Machine-learning estimates, not calculations

4H-SiC, Al at a site normally held by Si with an interstitial N atom as its nearest neighbour / ML-HSE06 / association energy for Al_Si(0) + N_i(+2) → Al_Si–N_i(+2) 1.42 eV
silicon, F_i-Li_i pair / estimated HSE06 / pair binding energy (F_i(+1) + Li_i(+1) → F_i–Li_i(+2)) -0.14 eV
ferroelectric orthorhombic HfO2, Li_Hf-W_Hf pair / estimated HSE06 / E_B (neutral) 4.6 eV